Predictions of a model fitted to DFT for real and hypothetical materials.

At the ML-DFT (r2SCAN) level, orthorhombic Ag5Cd5La2 [Pmmm, No. 47] shows a plasma frequency of 4.48 eV.

At the ML-DFT (r2SCAN) level, orthorhombic CGaRu2Y [Cmcm, No. 63] shows a plasma frequency of 3.63 eV.

At the ML-DFT (r2SCAN) level, orthorhombic CoNbPt [Cmcm, No. 63] shows a plasma frequency of 2.98 eV.

According to ML-DFT (r2SCAN), tetragonal ErGe2Ni10 [P4/nmm, No. 129] has a plasma frequency of 2.66 eV.

At the ML-DFT (r2SCAN) level, trigonal Ca2Ge6Sn [P-3m1, No. 164] shows a plasma frequency of 3.62 eV.

According to ML-r2SCAN, from the Fermi surface, monoclinic Al8CoCuHf2Ti [Cc, No. 9] has a mean plasma frequency of 2.79 eV.

According to ML-r2SCAN, from the Fermi surface, trigonal BaC6GaK [P-3m1, No. 164] has a mean plasma frequency of 3.76 eV.

At the ML-DFT (r2SCAN) level, monoclinic Co3Cu8RuTi4 [C2/m, No. 12] shows a plasma frequency of 2.74 eV.

According to ML-DFT (r2SCAN), W2Be3Si [P6/mmm] has a plasma frequency of 5.24 eV.

According to ML-DFT (r2SCAN), hexagonal AgGeY [P63mc, No. 186] has a plasma energy in r2SCAN of 1.39 eV.

At the ML-DFT (r2SCAN) level, Mg5Ag12Ge10Pd6 [P2/m] shows a plasma frequency of 4.27 eV.

At the ML-DFT (r2SCAN) level, tetragonal In2TiZr9 [P4/mmm, No. 123] shows a plasma frequency of 2.61 eV.

At the ML-DFT (r2SCAN) level, tetragonal Ca2LaRh [P4/nmm, No. 129] shows a plasma frequency of 2.60 eV.

According to ML-DFT (r2SCAN), orthorhombic Ge6La2Ni [Cmmm, No. 65] has a plasma frequency of 3.86 eV.

According to ML-DFT (r2SCAN), orthorhombic GaNbPt2 [Cmmm, No. 65] has a plasma frequency of 5.72 eV.

According to ML-DFT (r2SCAN), Sr3Pm6Si3Rh6Au10 [Amm2] has a plasma frequency of 2.69 eV.

At the ML-DFT (r2SCAN) level, cubic NaPdRh2 [Pm-3m, No. 221] shows a plasma frequency of 6.28 eV.

At the ML-DFT (r2SCAN) level, orthorhombic Ca2SnZn3 [Fmmm, No. 69] shows a plasma frequency of 3.61 eV.

According to ML-DFT (r2SCAN), monoclinic Ti3V [P21/m, No. 11] has a plasma frequency of 2.50 eV.

According to ML-DFT (r2SCAN), trigonal Fe5IrRh4 [P-3, No. 147] has a plasma frequency of 4.00 eV.

According to ML-r2SCAN+rVV10, cubic Cu3MnTe4 [P-43m, No. 215] has a plasma frequency of 2.63 eV.

According to ML-DFT (r2SCAN), rhombohedral CCo2P4Sc7Sr [R-3m, No. 166] has a plasma frequency of 1.91 eV.

At the ML-DFT (r2SCAN) level, monoclinic GeLa2Zn [P21/m, No. 11] shows a plasma frequency of 2.05 eV.

According to ML-DFT (r2SCAN), trigonal In2Pd2Zn [P-3m1, No. 164] has a plasma frequency of 6.49 eV.